Predictions of a model fitted to DFT for possibly hypothetical materials (not calculations)

compound	space group	method	cohesive energy per atom [eV atom⁻¹]
HfNbWN₅	P4/mmm, no. 123	ML-r2SCAN	6.5
MoCr₂Ni₅	I4/mmm, no. 139	ML-r2SCAN	4.5
Bi₉As₃Au₄I₁₆	Pnma, no. 62	ML-r2SCAN+rVV10	2.5
PdRh₂Sn₄	R-3m, no. 166	ML-r2SCAN	4.4
MgRh₈Sn₂	Immm, no. 71	ML-r2SCAN	4.9
La2CrAs	R-3m	ML-r2SCAN+rVV10	4.5
Cs₂BaO₂	R-3m, no. 166	ML-r2SCAN+rVV10	3.7
Na2Ag2P2S6	C2/m	ML-r2SCAN	3.3
BaHf₅Zn₄	P4/mmm, no. 123	ML-r2SCAN	4.1
Cr6Pt16Si7	Fm-3m	ML-r2SCAN	5.6
SrPbTeO₆	P312, no. 149	ML-r2SCAN	4.2
SrBi₂ScO₆	R3, no. 146	ML-r2SCAN	5.0
ZnCu₁₄Bi₇Ir₂Pd₈	Pmmn, no. 59	ML-r2SCAN+rVV10	4.1
Sr₂₉Sc₂O₃₂	C2/m, no. 12	ML-r2SCAN	5.4
Y₂SnTe₃Se	R3m, no. 160	ML-r2SCAN	4.3
K₃BiSb₆Se₁₂	P1, no. 1	ML-r2SCAN+rVV10	3.0
La3Sc2Mg3	Immm	ML-r2SCAN	3.2
CsBi4O2N3	R-3m	ML-r2SCAN+rVV10	3.4
Hf₆Zr₅Rh	Immm, no. 71	ML-r2SCAN	6.1
Ca₃Sb₂Cd₃	P-62m, no. 189	ML-r2SCAN	2.6
Ca₄ScAl₅	P4/mmm, no. 123	ML-r2SCAN	3.3
Re₆Si₂MoOs₃Pt₆	Amm2, no. 38	ML-r2SCAN	6.9
GaAlBN₃	P1, no. 1	ML-r2SCAN	5.6
CaTi₄AuSn₂	R-3m, no. 166	ML-r2SCAN	4.2
LaAg₃Au₂	P6/mmm, no. 191	ML-r2SCAN	3.6
Ti₇In₁₆Ni₉	Fm-3m, no. 225	ML-r2SCAN	3.8
Y₉Sc₈SiC	Pmmm, no. 47	ML-r2SCAN	4.4
In5Rh2Pd	Fm-3m	ML-r2SCAN	3.8
Mg₂GeBr₆	P-31m, no. 162	ML-r2SCAN+rVV10	3.2
BeHf₂Ta₂N₅	R-3m, no. 166	ML-r2SCAN	7.0
Ca₂Ru₂Ir₃B₄	Fmmm, no. 69	ML-r2SCAN	6.3
Ta₂RuB₂	P4/mbm, no. 127	ML-r2SCAN	7.7